Task: estimate the ML-r2SCAN with HSE06's shift result for non-crystalline BZrSiO$_x$ (B:Zr:Si = 70:15:15) (remark: a learned potential made the glass; this method failed a lab check).
Answer: predicted Tauc optical gap 6.08 eV

Task: estimate the ML-DFT-r2SCAN result for the (0001) face of rhombohedral barium indium ruthenium oxide (Ba$_3$InRuO$_4$) (#160).
Answer: work function Φ 2.54 eV

Task: estimate the ML-r2SCAN with HSE06 band edges result for a titanium trialuminide/3C-SiC(001) Schottky junction (remark: this method failed a lab check).
Answer: φ$_{Bn}$ 0.39 eV

Task: estimate the ML-DFT-HSE06 result for triclinic NaAu(TeO$_3$)$_2$ (#2).
Answer: predicted bandgap energy 3.06 eV

Task: estimate the ML-r2SCAN+rVV10 result for non-crystalline Zn-La-Ba-O-N (cation ratio Zn:La:Ba = 76:14:10, N/(N+O) = 0.42) (remark: a learned potential made the glass).
Answer: density (d) 5.67 g/cm3

Task: estimate the ML-DFT-HSE06 result for cubic lithium magnesium bromide (Li$_6$MgBr$_8$) (#225).
Answer: clamped-ion dielectric permittivity ε(∞) 3.17

Task: estimate the ML-DFT-r2SCAN result for orthorhombic intermetallic TiCo$_5$ (#65).
Answer: compression modulus 190 GPa

Task: estimate the ML-r2SCAN+rVV10 result for the palladium(111)/boron oxide (01−11) interface (remark: this method failed a lab check).
Answer: ideal work of separation 0.49 J/m^2

Q: What does ML-DFT-r2SCAN give for the (100) face of monoclinic scandium tungsten oxide (ScWO$_4$) (#12)?
A: The surface energy per unit area is 1.20 J/m^2.

Q: What does ML-r2SCAN, quasi-harmonic to first order give for rhombohedral chromium oxide (Cr$_6$O) (#166)?
A: The direction-averaged linear expansion coefficient α$_L$(300 K) computed with the r2SCAN functional is 11.5 ppm/°C.

Task: estimate the ML-DFT-r2SCAN result for non-crystalline In–Si–Se (14 at.% In, 9 at.% Si and 77 at.% Se) (remark: a learned potential made the glass).
Answer: low-frequency dielectric constant 11.5

Q: What does ML-DFT-r2SCAN give for the (11-20) surface of Ba2GaNbO6 (P-3m1)?
A: The ionization energy is 6.10 eV.

Task: estimate the ML-DFT-r2SCAN result for orthorhombic Mg$_6$Sc$_2$Al$_6$InRh (#65).
Answer: shear modulus of elasticity 42.7 GPa

Task: estimate the ML-r2SCAN+rVV10 result for Si2La2N (P4/mmm).
Answer: shear modulus of elasticity 52 GPa

Task: estimate the ML-r2SCAN+U result for tetragonal aluminum titanium oxide (AlTi$_3$O$_8$) (#115).
Answer: plasma frequency 1.25 eV

Q: What does ML-DFT-r2SCAN give for K2AgLa2(SF)S3 (Aem2)?
A: The predicted bandgap energy is 2.09 eV.

Q: What does ML-DFT-r2SCAN give for orthorhombic copper titanium zirconium sulfide (CuTiZrS$_4$) (#74)?
A: The predicted bandgap energy is 0.00 eV.

Q: What does ML-DFT-r2SCAN give for monoclinic RaAgAuTeS$_4$ (#5)?
A: The electronic contribution to the dielectric constant from r2SCAN is 6.95.

Task: estimate the ML-r2SCAN with HSE06 band edges result for a hafnium-for-zinc substitution in monoclinic ZnSiAsP (#9) (in the growth limit that most favours this defect) (remark: further charges may be stable).
Answer: ΔH$_f$ (E$_F$ = E$_{VBM}$ + E$_g$/2) 2.97 eV

Q: What does ML-DFT-r2SCAN give for trigonal NaIrIO$_6$ (#149) (remark: without LO-TO splitting)?
A: The highest Γ-point phonon frequency is 678 cm⁻¹.

Q: What does ML-r2SCAN+rVV10 with HSE06 band edges give for Pm-3m K3AuO(100) on F-43m GaAs(100)?
A: The valence-band offset (K$_3$AuO minus GaAs) is -0.48 eV.

Task: estimate the ML-r2SCAN+rVV10 result for BaSrAsBr (R3m).
Answer: isotopically pure average lattice thermal conductivity at room temperature (r2SCAN, BTE) 2.14 W m-1 K-1

Q: What does ML-DFT-HSE06 give for monoclinic radium niobium nitride (Ra$_2$NbN$_3$) (#15)?
A: The predicted bandgap energy is 2.89 eV.

Q: What does ML-r2SCAN+rVV10 give for monoclinic Y$_4$GeTi$_2$Se (#10)?
A: The predicted bandgap energy is 0.00 eV.